junction between In0.125Ga0.875As0.5P0.5 and AlGaP (25% Al) grown on Al0.625Ga0.375P(001); ML-HSE06 with spin–orbit coupling; estimated E_g(Al0.25Ga0.75P) 2.2 eV
In0.625Ga0.375As/InP on In0.25Al0.75As(001); ML-HSE06 with spin–orbit coupling; estimated E_g(InP) 1.4 eV
Ge/Si0.71875Ge0.28125 on GaAs(001); ML-HSE06 with spin–orbit coupling; estimated E_g(Si0.71875Ge0.28125) 0.8 eV
junction between SiGe (96.875% Ge) and SiGe (46.875% Ge) grown on Si(001); ML-HSE06 with spin–orbit coupling; estimated E_g(Si0.53125Ge0.46875) 0.8 eV
junction between Si0.09375Ge0.875Sn0.03125 and germanium grown on Si(001); ML-HSE06 with spin–orbit coupling; estimated E_g(Ge) 0.46 eV
junction between GaAsP (87.5% P) and InGaP (31.25% In) grown on GaAs(001); ML-HSE06 with spin–orbit coupling; estimated E_g(In0.3125Ga0.6875P) 2.0 eV
Si0.875Sn0.125/MgS on ZnS0.9375Se0.0625(001); ML-HSE06 with spin–orbit coupling; estimated E_g(MgS) 4.0 eV
junction between GaPSb (68.75% Sb) and ZnCdSe (50% Zn) grown on GaAs(110); ML-HSE06 with spin–orbit coupling; estimated E_g(Zn0.5Cd0.5Se) 1.8 eV
junction between ZnSeTe (12.5% Te) and InGaP (87.5% In) grown on GaAs0.4375Sb0.5625(110); ML-HSE06 with spin–orbit coupling; estimated E_g(In0.875Ga0.125P) 1.3 eV
junction between GaAsSb (50% Sb) and Al0.25Ga0.75As0.25Sb0.75 grown on InAs0.8125P0.1875(001); ML-HSE06 with spin–orbit coupling; estimated E_g(Al0.25Ga0.75As0.25Sb0.75) 0.8 eV
junction between Hg0.25Cd0.75Se0.0625Te0.9375 and CdMgTe (75% Cd) grown on CdTe(001); ML-HSE06 with spin–orbit coupling; estimated E_g(Cd0.75Mg0.25Te) 1.6 eV
junction between GaAsP (62.5% P) and InAlP (31.25% In) grown on GaAs(110); ML-HSE06 with spin–orbit coupling; estimated E_g(In0.3125Al0.6875P) 2.2 eV
Si0.78125Ge0.21875/Ge on GaAs(110); ML-HSE06 with spin–orbit coupling; estimated E_g(Ge) 0.7 eV
junction between In0.3125Ga0.6875As0.375Sb0.625 and AlGaSb (6.25% Al) grown on InP(001); ML-HSE06 with spin–orbit coupling; estimated E_g(Al0.0625Ga0.9375Sb) 0.7 eV
junction between SiGe (21.875% Ge) and SiGe (68.75% Ge) grown on Ge(110); ML-HSE06 with spin–orbit coupling; estimated E_g(Si0.3125Ge0.6875) 0.9 eV
junction between AlGaP (68.75% Al) and ZnSeTe (12.5% Te) grown on GaAs(001); ML-HSE06 with spin–orbit coupling; estimated E_g(ZnSe0.875Te0.125) 2.1 eV
AlAs0.125Sb0.875/In0.625Ga0.375As0.625Sb0.375 on GaSb(001); ML-HSE06 with spin–orbit coupling; estimated E_g(In0.625Ga0.375As0.625Sb0.375) 0.16 eV
junction between ZnCdSe (18.75% Zn) and InAlSb (87.5% In) grown on InP(001); ML-HSE06 with spin–orbit coupling; estimated E_g(In0.875Al0.125Sb) 0.30 eV
junction between InGaAs (93.75% In) and InGaSb (12.5% In) grown on ZnTe(001); ML-HSE06 with spin–orbit coupling; estimated E_g(In0.125Ga0.875Sb) 0.46 eV
junction between cadmium selenide and Hg0.625Mg0.375Se0.5Te0.5 grown on InP(001); ML-HSE06 with spin–orbit coupling; estimated E_g(Hg0.625Mg0.375Se0.5Te0.5) 0.7 eV
In0.4375Ga0.5625As/Al0.375Ga0.625Sb on InAs(001); ML-HSE06 with spin–orbit coupling; estimated E_g(Al0.375Ga0.625Sb) 1.0 eV
GaSb/In0.875Al0.125Sb on In0.75Ga0.25Sb(001); ML-HSE06 with spin–orbit coupling; estimated E_g(In0.875Al0.125Sb) 0.29 eV
InAs0.5625P0.4375/In0.0625Al0.9375As0.375Sb0.625 on InP(001); ML-HSE06 with spin–orbit coupling; estimated E_g(In0.0625Al0.9375As0.375Sb0.625) 1.4 eV
GaAs0.6875Sb0.3125/AlAs on InAs(001); ML-HSE06 with spin–orbit coupling; estimated E_g(AlAs) 1.1 eV
junction between ZnCdSe (37.5% Zn) and gallium phosphide grown on In0.125Ga0.875As(001); ML-HSE06 with spin–orbit coupling; estimated E_g(GaP) 1.4 eV
junction between In0.3125Al0.125Ga0.5625N and MgZnO (12.5% Mg) grown on AlN(10−10); ML-HSE06 with spin–orbit coupling; estimated E_g(Mg0.125Zn0.875O) 2.8 eV
junction between ZnCdS (18.75% Zn) and Zn0.25Cd0.5625Mg0.1875Te grown on CdTe(001); ML-HSE06 with spin–orbit coupling; estimated E_g(Zn0.25Cd0.5625Mg0.1875Te) 1.5 eV
junction between In0.875Ga0.125As0.4375P0.5625 and In0.875Ga0.125As0.5625P0.4375 grown on InP(001); ML-HSE06 with spin–orbit coupling; estimated E_g(In0.875Ga0.125As0.5625P0.4375) 0.8 eV
junction between aluminum arsenide and In0.5Ga0.5As0.125P0.875 grown on Al0.25Ga0.75P(110); ML-HSE06 with spin–orbit coupling; estimated E_g(In0.5Ga0.5As0.125P0.875) 1.4 eV
junction between GaAsSb (81.25% Sb) and In0.0625Al0.9375As0.0625Sb0.9375 grown on InAs(001); ML-HSE06 with spin–orbit coupling; estimated E_g(In0.0625Al0.9375As0.0625Sb0.9375) 1.4 eV
junction between ZnCdSe (18.75% Zn) and HgZnS (31.25% Hg) grown on Zn0.875Mg0.125Te(001); ML-HSE06 with spin–orbit coupling; estimated E_g(Hg0.3125Zn0.6875S) 0.9 eV
junction between InGaAs (6.25% In) and silicon grown on GaSb(001); ML-HSE06 with spin–orbit coupling; estimated E_g(Si) 0.19 eV